According to ML-DFT (r2SCAN), Pr3SiN3Se2 [R-3] has a formation energy of -1.8 eV/atom.
According to an ML model of the study of adsorption in HSE06 (starting from r²SCAN's structures), PaCr6S8 (11-20) [R-3] has a DFT-HSE06 adsorption energy of atomic chlorine of -1.3 eV.
According to ML-DFT (r2SCAN), crystalline Mo3NbN4 on amorphous Al2O3 (remark: a learned potential made the glass; this method failed a lab check) has a Φm,eff of 3.6 eV.
At the ML-DFT (r2SCAN) level, TlAs4H13 [I-4] shows a high-frequency relative permittivity of 3.7.
At the ML-DFT (r2SCAN) level, Ca4Au3Hf [Pmm2] shows an estimated VBM–CBM gap of 0.0 eV.
According to ML-r²SCAN+rVV10 with HSE06 band edges, interstitial H in P2O5 [Pnma] (under the most favorable growth conditions for the defect) (remark: further charges may be stable) has a ΔHf (EF = E_VBM + Eg/2) of 1.3 eV.
According to an ML model of a dielectric-dependent hybrid + SOC, the interface of Ba0.5Pb0.5TiO3 with K0.5Na0.5SbO3 on a (001) AgTaO3 substrate (remark: this method failed a lab check) has a CBO (second layer relative to the first layer) of -1.8 eV.
According to ML-r²SCAN+rVV10, SnLu2O4 [R-3m] has a mh* of 1.1 m0.
According to ML-DFT (r2SCAN), the LaPt2/AlGaAs2(001) contact has a specific interfacial energy of 0.2 J/m2.
At the ML-DFT (r2SCAN) level, Li7La7Al8Ga16Pt5 [P4/nmm] shows a G-modulus of 49 GPa.
According to ML-r²SCAN with HSE06 band edges, a Ni dopant on a Sb site in LaSb3O9 [Cmcm] (remark: further charges may be stable) has an ε(0/-1) − Ev of 1.3 eV.
At the ML-DFT (r2SCAN) level, MgAl2TiO6 [P2_1] shows a mh* of 4 m0.
According to ML-DFT (r2SCAN), Ti4ZnCr3GaC5 [P-6m2] has an estimated VBM–CBM gap of 0.0 eV.
According to ML-DFT (r2SCAN), Ti5Mg6In [Immm] has a formation energy of 0.0 eV/atom.
At the ML model of a dielectric-dependent hybrid + SOC level, β-Al0.75In0.25GaO3/β-Al1.25In0.5Ga0.25O3 on β-Ga2O3(001) (remark: this method failed a lab check) shows a VBO (first layer relative to the second layer) of 0.1 eV.
At the ML-r²SCAN+rVV10 level, Na3MnF7 [P4/mbm] shows an estimated VBM–CBM gap of 3.0 eV.